Properties predicted by machine learning (not calculations).

Calculations on amorphous Mg69As31 oxynitride with 12% N with ML-r2SCAN (remark: a learned potential made the glass) yield an energy of formation (E_form) of -2.39 eV per atom.

With an ML model of a dielectric-dependent hybrid with spin–orbit coupling, we obtain for the sodium niobate/PbZr0.5Sn0.5O3 heterojunction (substrate: SrTiO3(001)) (remark: this method failed a lab check) a valence band step from PbZr0.5Sn0.5O3 to NaNbO3 of -0.83 eV.

With ML-r2SCAN+rVV10, we obtain for a-Ge–Sb–Te–Se (33 at.% Ge, 26 at.% Sb, 30 at.% Te and 11 at.% Se) (remark: a learned potential made the glass) a formation energy relative to the pure elements of 0.05 eV per atom.

With ML-r2SCAN, we obtain for the RuSb/6H-SiC(0001) interface an interface energy per unit area of 1.34 J/m^2.